These calculated values have been blurred a little, so none is exact

compound  system  theory  remark  result
monoclinic HfO2  complex of nitrogen at an oxygen site and a H_i interstitial  approximate HSE06  the host may rearrange around N_O–H_i(+6); N_O–H_i(+6) may not be converged; N_O(+5) may not be converged  energy gain upon N_O(+5) + H_i(+1) → N_O–H_i(+6) -0.32 eV
SiC  -1 state of the H interstitial, 4H  approximate HSE06  -  migration barrier (within the (0 0 1) plane) 2.45 eV